Estimates, from a fitted model

Columns: ML-estimated formation enthalpy [eV/atom]; ML-estimated highest phonon frequency ω_max [cm⁻¹]; ML-estimated hardness [GPa]; ML-estimated Debye temperature [K]
ZnNb₂Te₄ | -0.58, 262, 2.54, 201
Co0.492Cu1.968Al0.29O4 | -1.05, 689, 8.4, 461
YGe₅ | -0.30, 251, 3.33, 324
Na₃Zn₆As₅ | -0.44, 233, 2.42, 267
SrNi(CO3)2 | -2.00, 1477, 3.97, 478
Ag₃DyF₆ | -2.37, 480, 1.60, 190
NaZnS | -1.00, 311, 1.41, 308
RbGdF₄ | -3.96, 391, 1.80, 280
zirconium pyroarsenate | -2.16, 1028, 6.0, 432
NiCF₆ | -2.10, 1202, 2.35, 363
Y₄Ge₃ | -0.97, 233, 4.03, 313
ClSTb | -2.48, 322, 2.32, 249
Mg2SnSe4 | -1.01, 301, 2.24, 243
potassium triborate | -2.66, 1573, 6.0, 451
Pd5Sn | -0.36, 205, 3.24, 265
VNO (I-42d) | -1.53, 960, 8.4, 504